# A fitted model's guesses for possibly hypothetical materials (not calculations)

[ML-r2SCAN] Li3WO4 in P2/c, (100) surface: surface energy = 0.74 J/m²
[ML-r2SCAN] MgTa2VN4 in P3m1, (11-20) surface: surface energy = 2.34 J/m²
[ML-r2SCAN+rVV10] orthorhombic F15 Ge2 N2 Sb3 Sr1(120) surface in P212121, #19: surface energy = 0.30 J/m²
[ML-r2SCAN] hexagonal La1 Sc2(0001) surface in P63/mmc, #194: surface energy = 1.02 J/m²
[ML-r2SCAN] Y6IrSi2 in P-62m, (10-10) surface: surface energy = 1.06 J/m²
[ML-r2SCAN+rVV10] trigonal Li2S (lithium sulfide) in P-3m1, #164, (0001)-oriented surface: surface energy = 0.39 J/m²
[ML-r2SCAN+D4] tetragonal Br5 Fr2 In1(103) surface in I4mm, #107: surface energy = 0.15 J/m²
[ML-r2SCAN] monoclinic Au7 Ge2 In2(100) surface in C2/m, #12: surface energy = 0.59 J/m²